Estimates from a network trained on simulations (not calculations).

ML-r²SCAN run on Ga2Ag3Au2 in Ibam finished: imaginary dielectric function ε2 (interband only) at 0.5 eV = 100
ML-r²SCAN run on CaAg8P4 in I4/mmm finished: imaginary dielectric function ε2 (interband only) at 0.5 eV = 14
ML-r²SCAN run on FeCoP2 in P21/m finished: imaginary dielectric function ε2 (interband only) at 0.5 eV = 13
ML-r²SCAN run on Y3Ni4Si4 in Immm finished: imaginary dielectric function ε2 (interband only) at 0.5 eV = 61
ML-r²SCAN run on YV2Pd7Au10 in Cm finished: imaginary dielectric function ε2 (interband only) at 0.5 eV = 84
ML-r²SCAN run on La6SiSe3S2 in C2/m finished: imaginary dielectric function ε2 (interband only) at 0.5 eV = 24
ML-r²SCAN run on Sc12Cu5Sn in Immm finished: imaginary dielectric function ε2 (interband only) at 0.5 eV = 65
ML-r²SCAN run on Sm2Al7Ga6Sn7 in Cm finished: imaginary dielectric function ε2 (interband only) at 0.5 eV = 155
ML-r²SCAN run on ErPt3Ga2 in P63/mmc finished: imaginary dielectric function ε2 (interband only) at 0.5 eV = 56
ML-r²SCAN run on MoCrMn in Imma finished: imaginary dielectric function ε2 (interband only) at 0.5 eV = 89
ML-r²SCAN run on LiMgPtGa in P-3m1 finished: imaginary dielectric function ε2 (interband only) at 0.5 eV = 56
ML-r²SCAN run on ScFe3NiGe in P4/mmm finished: imaginary dielectric function ε2 (interband only) at 0.5 eV = 67
ML-r²SCAN run on Y6C2OSe3 in C2/m finished: imaginary dielectric function ε2 (interband only) at 0.5 eV = 11
ML-r²SCAN run on MgCu3Ge2 in P31m finished: imaginary dielectric function ε2 (interband only) at 0.5 eV = 71
ML-r²SCAN run on Y2CuAuSi2 in P-6m2 finished: imaginary dielectric function ε2 (interband only) at 0.5 eV = 18
ML-r²SCAN run on RhGaGe in Ima2 finished: imaginary dielectric function ε2 (interband only) at 0.5 eV = 64
ML-r²SCAN run on MnPd5Pt2 in Pbam finished: imaginary dielectric function ε2 (interband only) at 0.5 eV = 136
ML-r²SCAN run on Y2CoCu in P21/m finished: imaginary dielectric function ε2 (interband only) at 0.5 eV = 61
ML-r²SCAN run on BaSr21Ti7Mn21As28 in Pmmm finished: imaginary dielectric function ε2 (interband only) at 0.5 eV = 8
ML-r²SCAN run on Pu5Ir3 in I4/mcm finished: imaginary dielectric function ε2 (interband only) at 0.5 eV = 85
ML-r²SCAN run on Tl6Cu3Ru2Rh in F-43m finished: imaginary dielectric function ε2 (interband only) at 0.5 eV = 58
ML-r²SCAN run on YPd3Au2 in Cmmm finished: imaginary dielectric function ε2 (interband only) at 0.5 eV = 31
ML-r²SCAN run on TiCoPtZn in I-4m2 finished: imaginary dielectric function ε2 (interband only) at 0.5 eV = 25
ML-r²SCAN run on LaVCu in P4/nmm finished: imaginary dielectric function ε2 (interband only) at 0.5 eV = 63
ML-r²SCAN run on ErWB4 in P6/mmm finished: imaginary dielectric function ε2 (interband only) at 0.5 eV = 37
ML-r²SCAN run on V2GaMn3 in P4/mmm finished: imaginary dielectric function ε2 (interband only) at 0.5 eV = 32
ML-r²SCAN run on Mg2PtCl in P4/mmm finished: imaginary dielectric function ε2 (interband only) at 0.5 eV = 10
ML-r²SCAN run on Mg2AlZn2Ag2N in P4mm finished: imaginary dielectric function ε2 (interband only) at 0.5 eV = 40
ML-r²SCAN run on NiGe4 in I4/mmm finished: imaginary dielectric function ε2 (interband only) at 0.5 eV = 67
ML-r²SCAN run on Mg2Pd5In5 in Pmmm finished: imaginary dielectric function ε2 (interband only) at 0.5 eV = 78
ML-r²SCAN run on GaTiZnIn in P4mm finished: imaginary dielectric function ε2 (interband only) at 0.5 eV = 31
ML-r²SCAN run on TiAu4S5 in P4/mmm finished: imaginary dielectric function ε2 (interband only) at 0.5 eV = 10